intermetallic Ni3PdAl4 (P4/mmm, #123) / ML-r²SCAN / predicted Eg (with SOC) 0.00 eV
TiGa6Sn4F30 (titanium gallium tin fluoride) (Imm2, #44) / ML-HSE / predicted Eg (with SOC) 4.52 eV
Ca2Fe4CuSb3 (calcium iron copper antimonide) (Fmm2, #42) / ML-r²SCAN / predicted Eg (with SOC) 0.00 eV
intermetallic Sc2CoPd9 (F-43m, #216) / ML-r²SCAN / predicted Eg (with SOC) 0.00 eV
SmLiO2 (samarium lithium oxide) (P6_3/mmc, #194) / ML-HSE (remark: 4f levels left out) / predicted Eg (with SOC) 5.25 eV
As1 O3 Tl1 (Pbcm, #57) / ML-HSE / predicted Eg (with SOC) 4.05 eV
Sm2Ni3Sb4 (P-4m2) / ML-r²SCAN (remark: 4f levels left out) / predicted Eg (with SOC) 0.00 eV
TaNbN (tantalum niobium nitride) (P3m1, #156) / ML-r²SCAN / predicted Eg (with SOC) 0.00 eV
CdIn2GeAs4 (I-42m) / ML-r²SCAN / predicted Eg (with SOC) 0.09 eV
MgCo2Te2S2 (R-3m) / ML-HSE / predicted Eg (with SOC) 1.07 eV
Cr1 Fe1 O6 Te1 (P4_2nm, #102) / ML-HSE / predicted Eg (with SOC) 3.09 eV
ordered Ni7Sn0.5Ge0.5Bi2 (I4/mmm, #139) / ML-r²SCAN / predicted Eg (with SOC) 0.00 eV